Properties predicted by machine learning for real and hypothetical materials

We ran ML-DFT (r2SCAN) on a neutral V_Ir center in TaIr4Ge (space group No. 11) (Ir-rich) and found that its formation enthalpy is 1.22 eV.
When an amorphous SiO2/HfO2 stack with an oxide layer whose cations are 50% magnesium and 50% scandium is calculated with ML-DFT (r2SCAN) (remark: a learned potential made the glass; this method failed a lab check; the HfO2 is largely crystalline), the change in threshold voltage is -0.256 V.
When a (100) slab of Zr3Co2Ge3 (space group No. 62) is calculated with ML-DFT (r2SCAN), the surface energy σ is 1.99 J/m^2.
We ran ML-DFT (r2SCAN) on Y2O2(O2) (space group No. 12) and found that its electronic contribution to the dielectric constant from r2SCAN is 3.87.
We ran ML-HSE06+SOC on a Zn0.1875Cd0.8125Se/AlSb heterostructure, (001) orientation, at the in-plane lattice constant of InP (remark: this method failed a lab check) and found that its electron barrier from Zn0.1875Cd0.8125Se into AlSb is 0.97 eV.
When Bi2O2(SO4) (space group P-43m) is calculated with ML-r²SCAN, quasi-harmonic to first order, the r2SCAN-calculated average linear thermal expansivity at T = 300 K is 14.3 ppm/°C.
When the Nb5B6(010)/ZrMo2O8(001) interface is calculated with ML-r²SCAN+rVV10 (remark: this method failed a lab check), the work of interfacial separation is 3.05 J/m^2.
We ran ML-RPBE on a (1-11) slab of CaPt9Be23Ag3 (space group No. 1) and found that its H adsorption energy (RPBE) is -0.53 eV.